# Estimates from a network trained on simulations for materials that may not exist (not calculations)

We ran ML-r²SCAN+rVV10 with HSE06 band edges on the tetragonal Cu2CdGeSe4(001)/trigonal Ag2BaS2(0001) interface and found that its valence band offset of Cu2CdGeSe4 with respect to Ag2BaS2 is 0.34 eV.